Within ML-DFT-r2SCAN, Zr6OY (space group P-31c) is found to have a solar absorptance of an opaque sample of 42 %. La2MgMnAg (space group No. 51) was studied in ML-DFT-r2SCAN, where its solar absorptance of an opaque sample equals 37 %. Within ML-DFT-r2SCAN, Ta5Re4 (space group I4/mmm) is found to have a solar absorptance of an opaque sample of 42 %. Ti7Co15Si2Sn2Ir7 (space group No. 115) was studied in ML-DFT-r2SCAN, where its solar absorptance of an opaque sample equals 47 %. Within ML-DFT-r2SCAN, La2InCu2Ni2 (space group No. 107) is found to have a solar absorptance of an opaque sample of 40 %. Within ML-DFT-r2SCAN, Hf9Cu2Si6Ge3Pd15 (space group No. 6) is found to have a solar absorptance of an opaque sample of 48 %. Within ML-DFT-r2SCAN, PrMgIn3 (space group No. 119) is found to have a solar absorptance of an opaque sample of 39 %. TaV2Ti3 (space group No. 107) was studied in ML-DFT-r2SCAN, where its solar absorptance of an opaque sample equals 41 %.